According to ML-r²SCAN and r²SCAN+rVV10, ordered Mg₀.₇₅Zn₀.₂₅Te (P3m1) has a high-frequency dielectric constant ε_∞ of 5.57. At the ML-HSE06 level, PAsCl₂ (R3̄m) shows a high-frequency dielectric constant ε_∞ of 4.82. At the ML-r²SCAN+U and HSE06 level, Sr₄CoHfO₈ (I4̄2m) shows a high-frequency dielectric constant ε_∞ of 4.51. At the ML-HSE06 level, Mn₂FeMoO₆ (R3) shows a high-frequency dielectric constant ε_∞ of 6.79. At the ML-r2SCAN level, Sr2SnS4 (P21/c) shows an electronic contribution to the dielectric constant from r2SCAN of 4.92. According to ML-r2SCAN, Ca₂Sc₂O₅ (P1̄) has a high-frequency dielectric constant ε_∞ of 3.81. At the ML-r2SCAN level, K₁₀Be₄O₉ (P1̄) shows a high-frequency dielectric constant ε_∞ of 2.56. According to ML-HSE06, AlGa(YO₃)₂ (C2/m) has a high-frequency dielectric constant ε_∞ of 3.87. At the ML-HSE06 level, ZnTa₂V₂O₁₁ (Cm) shows a high-frequency dielectric constant ε_∞ of 4.17. According to ML-HSE06, CdTlAs (Pnma) has a high-frequency dielectric constant ε_∞ of 20.4. According to ML-HSE06, Na₄BaSb₂ (R3̄m) has a high-frequency dielectric constant ε_∞ of 7.53. According to ML-HSE06, Ag3ScO3 (P-1) has a high-frequency dielectric constant ε_∞ of 5.69. According to ML-HSE06, ZnMn₃O₁₀ (P1) has a high-frequency dielectric constant ε_∞ of 4.06. At the ML-r2SCAN level, BeSnP₂ (Pmc2₁) shows an electronic contribution to the dielectric constant from r2SCAN of 9.7. According to ML-r2SCAN, BaCa₆V₄O₁₇ (R3̄m) has a high-frequency dielectric constant ε_∞ of 3.61. At the ML-HSE06 level, CrPTe4·H2Te (C2/c) shows a high-frequency dielectric constant ε_∞ of 11.4. According to ML-HSE06, ordered Sr₀.₇₅Ba₀.₂₅O (Pmmm) has a high-frequency dielectric constant ε_∞ of 3.43. According to ML-r²SCAN+U, UMoO₆ (P1̄) has a high-frequency dielectric constant ε_∞ of 4.34. According to ML-r2SCAN, Na₆DyNbP₂O₁₂ (Pnma) has a high-frequency dielectric constant ε_∞ of 2.78. According to ML-HSE06, SrCaO2 (Pm) has a high-frequency dielectric constant ε_∞ of 3.34. According to ML-r2SCAN, Sr₂Pa₂O₇ (Cmcm) has an electronic contribution to the dielectric constant from r2SCAN of 4.06. According to ML-HSE06, BiScO₄ (Ccce) has a high-frequency dielectric constant ε_∞ of 4.82. According to ML-r2SCAN, Li₂O₃ (Fdd2) has an electronic contribution to the dielectric constant from r2SCAN of 2.93. According to ML-r2SCAN, Ba₈Ag₄Ge₂Te₃Se₅S₆ (P1) has an electronic contribution to the dielectric constant from r2SCAN of 6.19.